Estimates, from a fitted model

Columns: ML-estimated band gap [eV]; ML-estimated mean atomic volume [Å³]; ML-estimated modulus of elasticity [GPa]; ML-estimated melting temperature T_m [K]
PtSr2O4 = 1.85, 14.01, 143, 1906
Ge6H2O13 = 4.93, 10.84, 138, 1174
TiSe1.3S0.7 = 0.28, 20.9, 59, 1357
YC12O5 (No. 14) = 3.25, 13.79, 37.1, 1054
AgSr6As7O24 = 3.78, 14.79, 85, 1421
La20Mo12Br4O63 = 3.03, 15.00, 105, 1784
Sb1.2V6.8O15 = 0.97, 11.61, 122, 1431
Mn2Tb2Se2O3 = 1.53, 16.79, 109, 1888